{"formula": "cubic K4SrPu3O12 (potassium strontium plutonium oxide)", "sg": "#229", "xc": "ML-GW (G₀W₀@r2SCAN)", "estimated band gap [eV]": 1.64}
{"formula": "monoclinic PdSiSe3", "sg": "#11", "xc": "ML-HSE06 with spin-orbit coupling", "estimated band gap [eV]": 1.29}
{"formula": "rhombohedral NaCuF6 (sodium copper fluoride)", "sg": "#148", "xc": "ML-HSE06", "estimated band gap [eV]": 3.41}
{"formula": "orthorhombic BaSr7Ca4S12 (barium strontium calcium sulfide)", "sg": "#71", "xc": "ML-HSE06", "estimated band gap [eV]": 3.38}
{"formula": "tetragonal Pb3Ru3O10 (lead ruthenium oxide)", "sg": "#119", "xc": "ML-HSE06", "estimated band gap [eV]": 0.00}
{"formula": "tetragonal Cs2LiZrOF5", "sg": "#107", "xc": "ML-HSE06", "estimated band gap [eV]": 6.95}
{"formula": "triclinic Pr2B4O8FBr", "sg": "#2", "xc": "ML-HSE06", "remark": "4f levels left out", "estimated band gap [eV]": 6.06}
{"formula": "SnSiO3", "sg": "P21/c", "xc": "ML-HSE06", "estimated band gap [eV]": 3.46}